Learned estimates of DFT results for known or invented materials.

formula	space group	theory	remark	result
Al0.125Ga0.875As0.75Sb0.25/AlAs grown on In0.5625Ga0.4375As(001)	-	ML-HSE06+SOC	this method failed a lab check	valence band offset (Al0.125Ga0.875As0.75Sb0.25 relative to AlAs) 0.66 eV
monolayer HfS2 on Os(0001)	-	ML-r2SCAN+rVV10	-	unrelaxed interfacial cleavage energy 1.40 J/m^2
SnSc6Te8	Fmmm	ML-r2SCAN+rVV10	-	estimated bandgap 0.00 eV
RaGaB3H4O9	P1	ML-DFT-r2SCAN	-	effective hole mass 9.2 m0